| formula | space group | theory | result |
|---|---|---|---|
| ordered Rb0.5K1.5O3 | #125 | ML-r²SCAN | predicted Eg 0.17 eV |
| AlOSbSe2 | #164 | ML-r2SCAN+rVV10 | formation energy per atom -1.25 eV atom⁻¹ |